Estimates, from a fitted model

For each compound: ML-estimated band gap energy [electron volts]; ML-estimated Young's modulus [GPa]; ML-estimated highest Γ-point phonon frequency [cm⁻¹]
Ca0.1Ni1.9SiO4: 4.38 227 910
KP0.99Sb0.01PbS4: 2.58 27.6 573
WS1.19Se0.81: 1.89 96 425
Mo0.95Lu0.05O3: 2.73 78 1013
Na0.35Rb0.65AsSe2 (Cc, monoclinic): 1.81 22.1 282
KMo2O8Sb: 3.08 40.6 957
Cs2P2Sn: 1.69 22.1 376
Ba0.46Sr0.54MnO3: 2.17 164 653
CCaFNaO3: 6.78 67 1523
TiS0.1Se1.9: 0.08 57 328
K3S12Ta3Tl2 (P-62m, hexagonal): 1.96 29.4 453
CuCrS0.1O3.9: 1.19 84 981
Ag1.99Te0.95S0.05 (P2_1/c, monoclinic): 0.17 36.7 197
CsPbBr0.5Cl2.5: 2.84 22.5 161
Ca3N0.92O0.06Bi0.2Sb0.8: 1.14 114 357
CsNaSe3W: 1.29 24.9 310